| Crystal | Symmetry | Method | Result |
|---|---|---|---|
| ZnSn7MoIr3 | Fm-3m | ML-r2SCAN | Drude plasma frequency 2.98 eV |
| Nb5TiRu4 | P4/mmm | ML-r2SCAN | Drude plasma frequency 4.28 eV |
| Ca2Pd3Al | R-3m | ML-r2SCAN | Drude plasma frequency 4.58 eV |
| Dy2CuGe6 | Amm2 | ML-r2SCAN | Drude plasma frequency 4.07 eV |
| SrSi6 | Cmcm | ML-r2SCAN | Drude plasma frequency 4.86 eV |
| SrMg2Sc2Ta2 | Imma | ML-r2SCAN | Drude plasma frequency 2.56 eV |
| Ca4Zn11Fe2Cu2 | Pnma | ML-r2SCAN | Drude plasma frequency 2.52 eV |
| Ba2Mg16Ag | R3m | ML-r2SCAN | Drude plasma frequency 3.07 eV |
| Au3Rh4As | R-3m | ML-r2SCAN | plasma energy ħω_p (r2SCAN) 4.51 eV |
| Zr8Rh3Cu | P4/mmm | ML-r2SCAN | Drude plasma frequency 3.76 eV |
| Sc5SnS5 | C2/m | ML-r²SCAN+rVV10 | Drude plasma frequency 2.76 eV |
| Y4IrIn3 | P4/mmm | ML-r2SCAN | Drude plasma frequency 3.70 eV |
| V4CrMn5 | P4/mmm | ML-r²SCAN, from the Fermi surface | mean plasma energy ħω_p 4.06 eV |
| FeCo5 | P4332 | ML-r2SCAN | Drude plasma frequency 5.90 eV |
| PtAg2 | R-3m | ML-r2SCAN | Drude plasma frequency 7.09 eV |
| La2Pd4AlGe3 | Cmcm | ML-r2SCAN | Drude plasma frequency 4.06 eV |
| HfZrFe3Ru | Pmmm | ML-r2SCAN | Drude plasma frequency 3.34 eV |
| Y3ZnAl3Si2 | P-62m | ML-r2SCAN | Drude plasma frequency 3.12 eV |
| RhPd4Ti5 | P4/mmm | ML-r2SCAN | Drude plasma frequency 4.33 eV |
| HfTa2Fe9 | R-3m | ML-r2SCAN | Drude plasma frequency 2.86 eV |
| Sc4Zn2In6Bi3Pd4 | C2/m | ML-r2SCAN | Drude plasma frequency 3.00 eV |
| Mg2Sc3NbPt3 | P-62m | ML-r2SCAN | Drude plasma frequency 2.86 eV |
| Zn6Ga4AgAu4 | R-3 | ML-r2SCAN | Drude plasma frequency 6.01 eV |
| GdMoC2 | Pnma | ML-r2SCAN | Drude plasma frequency 3.00 eV |
| Tb2ErTm3 | C2/c | ML-r2SCAN | Drude plasma frequency 2.61 eV |
| VSi4Ni6Pt2Rh2 | Cmmm | ML-r2SCAN | Drude plasma frequency 2.56 eV |
| YCu10AgPt12 | Imm2 | ML-r2SCAN | Drude plasma frequency 4.16 eV |
| Hf2TaAl | Cmcm | ML-r²SCAN+rVV10 | Drude plasma frequency 3.43 eV |
| Hg2RbBr | Cmcm | ML-r²SCAN+rVV10 | Drude plasma frequency 2.12 eV |
| La2YAs6Au5 | P4/mbm | ML-r2SCAN | Drude plasma frequency 3.34 eV |
| La2CuSn2 | C2/m | ML-r2SCAN | Drude plasma frequency 1.65 eV |
| TaIr2N | P-3m1 | ML-r2SCAN | Drude plasma frequency 6.01 eV |